Estimates, from a fitted model

For each compound: ML-estimated highest phonon frequency [cm⁻¹]; ML-estimated volume per atom [Å³]
NaTaGe6Te6O27 is 910 14.35
AgTa(AsO4)2 is 1036 14.21
TmNiS3 is 360 17.89
germanium diphosphide (GeP2) is 427 18.50
Re2.85Ru0.15B is 489 12.27
Zr3CeGa3Se12 is 300 25.1
iron(III) selenate (Fe2(SeO4)3) is 971 13.58
NaAg3(IrO3)2 is 668 13.10
NdTeO3 is 681 15.59
Gd2NBr is 356 20.5
Fe2Nb2B3 is 722 10.42
Er2ReO5 is 771 12.75
Ca2C(OCl)2 is 1409 18.03
GdMg2H7 is 1549 9.58
bismuth selenochloride (BiSeCl) is 227 27.4
CrNi9P7S28 is 622 19.90
CsCoH4Cl3O2 (No. 54) is 2280 16.79
Ca2NbN3 is 833 15.24
Ti4AlO3 is 543 11.60
Sr3BaPtO6 is 582 15.37
AgBi(AsSe3)2 is 254 25.1
NaTm(WO4)2 is 928 12.31
FeAsO3 is 838 12.77
H8Cr4Se13N2 is 1703 18.42